Y₆BeO₅ [C2/m] by ML-r²SCAN → resistivity at 300 K 38.7 μΩ cm
Fe2IrSi [P4mm] by ML-r²SCAN → resistivity at 300 K 18.2 μΩ cm
Sr₅La₃₅Mg₇MnSi₁₆ [Pc] by ML-r²SCAN → resistivity at 300 K 293 μΩ cm
TiV₃RuW [I4/mmm] by ML-GGA-PBEsol → resistivity at 300 K 14.2 μΩ cm